| compound | theory | remark | result |
|---|---|---|---|
| a-Tm0.9Ba0.1O1.45/4H-SiC interface | ML-r²SCAN with hybrid band edges | a learned potential made the glass; this method failed a lab check; 4f levels left out | barrier height for electrons going from 4H-SiC to Tm0.9Ba0.1O1.45 -0.06 eV |
| amorphous Sn1O1.22N0.52 on GaN | ML-r²SCAN with hybrid band edges | a learned potential made the glass; this method failed a lab check | barrier height for electrons going from GaN to Sn1O1.22N0.52 -0.75 eV |
| a-Sc0.9Er0.1O1.5/1L-MoS2 interface | ML-r²SCAN with hybrid band edges | a learned potential made the glass; this method failed a lab check; 4f levels left out | barrier height for electrons going from MoS2 to Sc0.9Er0.1O1.5 2.90 eV |
| a-In2Ti2O7/3C-SiC interface | ML-r²SCAN with hybrid band edges | a learned potential made the glass; this method failed a lab check | barrier height for electrons going from 3C-SiC to In2Ti2O7 0.42 eV |
| a-HfO1.71N0.19/Si interface | ML-r²SCAN with hybrid band edges | a learned potential made the glass; this method failed a lab check | barrier height for electrons going from Si to Hf1O1.71N0.19 1.36 eV |
| amorphous Y0.7Si0.3O1.65 on Ge | ML-r²SCAN with hybrid band edges | a learned potential made the glass; this method failed a lab check | barrier height for electrons going from Ge to Y0.7Si0.3O1.65 3.07 eV |
| a-Nd0.9Si0.1O0.94N0.4/GaN interface | ML-r²SCAN with hybrid band edges | a learned potential made the glass; this method failed a lab check; 4f levels left out | barrier height for electrons going from GaN to Nd0.9Si0.1O0.94N0.4 0.86 eV |
| a-Ca0.7Si0.3O0.95N0.24/1L-WS2 interface | ML-r²SCAN with hybrid band edges | a learned potential made the glass; this method failed a lab check | barrier height for electrons going from WS2 to Ca0.7Si0.3O0.95N0.24 2.67 eV |
| a-ScLaO3/1L-MoSe2 interface | ML-r²SCAN with hybrid band edges | a learned potential made the glass; this method failed a lab check | barrier height for electrons going from MoSe2 to ScLaO3 3.19 eV |
| amorphous Al0.7Zr0.3O1.65 on Si | ML-r²SCAN with hybrid band edges | a learned potential made the glass; this method failed a lab check | barrier height for electrons going from Si to Al0.7Zr0.3O1.65 1.51 eV |
| amorphous Sr0.8Nb0.2O1.3 on GaN | ML-r²SCAN with hybrid band edges | a learned potential made the glass; this method failed a lab check | barrier height for electrons going from GaN to Sr0.8Nb0.2O1.3 1.41 eV |
| a-ZrBaO3/4H-SiC interface | ML-r²SCAN with hybrid band edges | a learned potential made the glass; this method failed a lab check | barrier height for electrons going from 4H-SiC to ZrBaO3 0.23 eV |
| a-La0.8Sc0.2O1.5/In2AsP interface | ML-r²SCAN with hybrid band edges | a learned potential made the glass; this method failed a lab check | barrier height for electrons going from In2AsP to La0.8Sc0.2O1.5 2.96 eV |
| a-Hf0.9Si0.1O2/4H-SiC interface | ML-r²SCAN with hybrid band edges | a learned potential made the glass; this method failed a lab check | barrier height for electrons going from 4H-SiC to Hf0.9Si0.1O2 1.08 eV |
| amorphous Al0.7Mg0.3O0.82N0.35 on GaN | ML-r²SCAN with hybrid band edges | a learned potential made the glass; this method failed a lab check | barrier height for electrons going from GaN to Al0.7Mg0.3O0.82N0.35 1.55 eV |
| a-Be0.7Zn0.3O/GaN interface | ML-r²SCAN with hybrid band edges | a learned potential made the glass; this method failed a lab check | barrier height for electrons going from GaN to Be0.7Zn0.3O1 1.58 eV |
| a-Ti0.6Nd0.4O1.1N0.47/GaN interface | ML-r²SCAN with hybrid band edges | a learned potential made the glass; this method failed a lab check; 4f levels left out | barrier height for electrons going from GaN to Ti0.6Nd0.4O1.1N0.47 0.64 eV |
| amorphous Mg0.9B0.1O1.05 on monolayer WS2 | ML-r²SCAN with hybrid band edges | a learned potential made the glass; this method failed a lab check | barrier height for electrons going from WS2 to Mg0.9B0.1O1.05 2.84 eV |
| amorphous Hf0.5In0.5O1.5N0.17 on 4H-SiC | ML-r²SCAN with hybrid band edges | a learned potential made the glass; this method failed a lab check | barrier height for electrons going from 4H-SiC to Hf0.5In0.5O1.5N0.17 -1.13 eV |
| a-Y0.6Hf0.4O1.7/3C-SiC interface | ML-r²SCAN with hybrid band edges | a learned potential made the glass; this method failed a lab check | barrier height for electrons going from 3C-SiC to Y0.6Hf0.4O1.7 2.73 eV |
| a-Pr0.9Sr0.1O1.45/4H-SiC interface | ML-r²SCAN with hybrid band edges | a learned potential made the glass; this method failed a lab check; 4f levels left out | barrier height for electrons going from 4H-SiC to Pr0.9Sr0.1O1.45 -0.32 eV |
| amorphous Hf0.9Zn0.1O1.63N0.18 on monolayer MoSe2 | ML-r²SCAN with hybrid band edges | a learned potential made the glass; this method failed a lab check | barrier height for electrons going from MoSe2 to Hf0.9Zn0.1O1.63N0.18 1.86 eV |
| a-BScO3/GaSb interface | ML-r²SCAN with hybrid band edges | a learned potential made the glass; this method failed a lab check | barrier height for electrons going from GaSb to BScO3 2.91 eV |
| a-Ge0.8Nb0.2O2.1/4H-SiC interface | ML-r²SCAN with hybrid band edges | a learned potential made the glass; this method failed a lab check | barrier height for electrons going from 4H-SiC to Ge0.8Nb0.2O2.1 0.40 eV |
| a-Ba0.9Sc0.1O1.05/1L-WSe2 interface | ML-r²SCAN with hybrid band edges | a learned potential made the glass; this method failed a lab check | barrier height for electrons going from WSe2 to Ba0.9Sc0.1O1.05 2.39 eV |
| a-Al0.7Y0.3O1.5/GaAs interface | ML-r²SCAN with hybrid band edges | a learned potential made the glass; this method failed a lab check | barrier height for electrons going from GaAs to Al0.7Y0.3O1.5 2.14 eV |
| a-Al0.8Ti0.2O1.6/GaAs interface | ML-r²SCAN with hybrid band edges | a learned potential made the glass; this method failed a lab check | barrier height for electrons going from GaAs to Al0.8Ti0.2O1.6 1.63 eV |
| a-Zr0.9Lu0.1O1.95/1L-MoSe2 interface | ML-r²SCAN with hybrid band edges | a learned potential made the glass; this method failed a lab check | barrier height for electrons going from MoSe2 to Zr0.9Lu0.1O1.95 1.58 eV |
| amorphous DyLaO3 on SiGe | ML-r²SCAN with hybrid band edges | a learned potential made the glass; this method failed a lab check; 4f levels left out | barrier height for electrons going from SiGe to DyLaO3 2.06 eV |
| a-Ca0.7Ge0.3O1.3/1L-WS2 interface | ML-r²SCAN with hybrid band edges | a learned potential made the glass; this method failed a lab check | barrier height for electrons going from WS2 to Ca0.7Ge0.3O1.3 2.59 eV |
| a-In2Si2O7/InP interface | ML-r²SCAN with hybrid band edges | a learned potential made the glass; this method failed a lab check | barrier height for electrons going from InP to In2Si2O7 0.99 eV |
| a-Sc0.9Si0.1O1.55/GaSb interface | ML-r²SCAN with hybrid band edges | a learned potential made the glass; this method failed a lab check | barrier height for electrons going from GaSb to Sc0.9Si0.1O1.55 2.40 eV |